Estimates, from a fitted model

Typical value at room temperature, ML-estimated a-axis lattice constant of hexagonal Cs₂NiH₂C₄P₄O (P6₁, No. 169): 12.81 angstroms